| Crystal | Symmetry | System | Theory | Remark | Result |
|---|---|---|---|---|---|
| CeNbAl5C3N4 | P21/c | Ge on N's site, in the growth that favours it most | ML-r2SCAN with HSE06 band edges | further charges may be stable | ΔH_f (E_F = E_VBM + E_g/2) 3.72 eV |
| PbNaB₅O₉ | No. 14 | H interstitial defect, Δμ at the growth limit of lowest defect ΔH_f | ML-r2SCAN with HSE06 band edges | further charges may be stable | ΔH_f (E_F = E_VBM + E_g/2) 1.21 eV |
| ordered Mg₀.₅Cd₀.₅SiP₂ | No. 82 | Al incorporated on the Mg sublattice, Δμ at the growth limit of lowest defect ΔH_f | ML-r2SCAN with HSE06 band edges | further charges may be stable | ΔH_f (E_F = E_VBM + E_g/2) -0.01 eV |
| PuTl₂S₃ | No. 11 | N incorporated on the S sublattice, Δμ at the growth limit of lowest defect ΔH_f | ML-r2SCAN+rVV10 with HSE06 band edges | further charges may be stable | ΔH_f (E_F = E_VBM + E_g/2) 2.25 eV |
| SrTeSe2 | Pm | Sb on Se's site, in the growth that favours it most | ML-r2SCAN+rVV10 with HSE06 band edges | further charges may be stable | ΔH_f (E_F = E_VBM + E_g/2) 1.48 eV |
| Cs₃Se₂H | No. 14 | vacancy on the Se sublattice, Δμ at the growth limit of lowest defect ΔH_f | ML-r2SCAN with HSE06 band edges | further charges may be stable | ΔH_f (E_F = E_VBM + E_g/2) 0.71 eV |
| ordered Hg₀.₅Cd₀.₅Se₀.₅S₀.₅ | No. 160 | Pm incorporated on the Hg sublattice, Δμ at the growth limit of lowest defect ΔH_f | ML-r2SCAN+rVV10 with HSE06 band edges | further charges may be stable | ΔH_f (E_F = E_VBM + E_g/2) 1.05 eV |
| ordered Mg₀.₅Cd₀.₅Te₀.₅Se₀.₅ | No. 160 | Co incorporated on the Mg sublattice, Δμ at the growth limit of lowest defect ΔH_f | ML-r2SCAN+rVV10 with HSE06 band edges | further charges may be stable | ΔH_f (E_F = E_VBM + E_g/2) 0.45 eV |
| xenotime-type HoAsO₄ | - | Ho self-interstitial, Δμ at the growth limit of lowest defect ΔH_f | ML-r2SCAN with HSE06 band edges | further charges may be stable | ΔH_f (E_F = E_VBM + E_g/2) 4.51 eV |
| BaMo₄O₁₆P₂ | No. 121 | Y incorporated on the Ba sublattice, Δμ at the growth limit of lowest defect ΔH_f | ML-r2SCAN with HSE06 band edges | further charges may be stable | ΔH_f (E_F = E_VBM + E_g/2) 3.42 eV |
| MgS | No. 160 | Fe incorporated on the Mg sublattice, Δμ at the growth limit of lowest defect ΔH_f | ML-r2SCAN with HSE06 band edges | further charges may be stable | ΔH_f (E_F = E_VBM + E_g/2) 0.42 eV |
| ZrP₂Se₆ | No. 146 | P on the Se site, Δμ at the growth limit of lowest defect ΔH_f | ML-r2SCAN+rVV10 with HSE06 band edges | further charges may be stable | ΔH_f (E_F = E_VBM + E_g/2) 1.36 eV |
| Sc₂S₃ | No. 70 | Ga interstitial defect | an ML model of the study of a defect (r2SCAN, against HSE06's band edges) | further charges may be stable | energy of formation of the defect with the Fermi energy at the gap centre, in the growth limit that favours it -0.44 eV |
| Ba2BiTaO6 | R-3 | interstitial H | an ML model of the study of a defect (r2SCAN, against HSE06's band edges) | further charges may be stable | energy of formation of the defect with the Fermi energy at the gap centre, in the growth limit that favours it 1.25 eV |
| Cu2CoGeSe4 | I-4 | Cu vacancy, in the growth that favours it most | ML-r2SCAN with HSE06 band edges | further charges may be stable | ΔH_f (E_F = E_VBM + E_g/2) 0.03 eV |
| CaF2 | Fm-3m | interstitial H | an ML model of the study of a defect (r2SCAN, against HSE06's band edges) | further charges may be stable | energy of formation of the defect with the Fermi energy at the gap centre, in the growth limit that favours it 1.92 eV |